Approximate values from a learned model for materials that may not exist:

With ML-r2SCAN+rVV10, we obtain for Co15Se2N4 (space group Fmm2, #42) an estimated band gap E_g of 0.00 eV.